# A fitted model's guesses for known or invented materials

With ML-r²SCAN+rVV10 and r²SCAN, we obtain for cubic KYbCl₃ in Pm3̄m an αe of 4. With ML-r2SCAN, we obtain for SnHgGe2As4O12 in P-1 an αe of 4. Calculations on triclinic ScFeAg₂SeS₂O in P1̄ with ML-r2SCAN yield an αe of 2.5. Calculations on triclinic SrSn₂O₅ in P1̄ with ML-r2SCAN yield an αe of 1.7. With ML-r²SCAN+rVV10 and r²SCAN, we obtain for Sr4PNTe in Cmcm an αe of 1.6. Calculations on Fe2Pd2O7 in C2/m with ML-r2SCAN yield an αe of 1.0. With ML-r2SCAN, we obtain for monoclinic SrCaSiO₄ in P2₁/m an αe of 3.0. Calculations on orthorhombic B₆P in Cmce with ML-r2SCAN yield an αe of 0.07. Calculations on monoclinic SrHf₃Ti₆Ge₂O₂₃ in C2/m with ML-r2SCAN yield an αe of 6. With ML-r2SCAN, we obtain for Ca(PF6)F in P-1 an αe of 5. Calculations on Mg2VMo3O9 in P1 with ML-r2SCAN yield an αe of 4. With ML-r²SCAN+rVV10 and r²SCAN, we obtain for monoclinic AlGeS₃ in C2/m an αe of 0.8. With ML-r²SCAN+rVV10 and r²SCAN, we obtain for tetragonal BaLa₂Te₄ in I4̄2d an αe of 1.1. With ML-r2SCAN, we obtain for tetragonal ScBTeO₆ in I4/mmm an αe of 2.2. Calculations on Cu2WS4 in P3m1 with ML-r²SCAN+rVV10 and r²SCAN yield an αe of 0.09. With ML-r2SCAN, we obtain for orthorhombic Nd₃AlO₆ in Cmc2₁ an αe of 2.7. Calculations on hexagonal CaGaSbO in P6₃mc with ML-r2SCAN yield an αe of 0.8. With ML-r2SCAN, we obtain for trigonal ScGaWO₆ in P3̄1c an αe of 2.8. Calculations on tetragonal Ag₂GaBS₄ in I4̄ with ML-r2SCAN yield an αe of 0.4. Calculations on rhombohedral Ba₁₄Sn₃As₁₂ in R3 with ML-r²SCAN+rVV10 and r²SCAN yield an αe of 2.1. Calculations on rhombohedral Sr₂NBr in R3̄m with ML-r2SCAN yield an αe of 2.0. With ML-r²SCAN+rVV10 and r²SCAN, we obtain for CdAl4Sb4Se in R3m an αe of 0.17. With ML-r2SCAN, we obtain for rhombohedral Mg₃Cd₃MoO₉ in R3 an αe of 3.6. With ML-r2SCAN, we obtain for rhombohedral KIn₃Cr₂O₈(OH)₆ in R3̄m an αe of 10.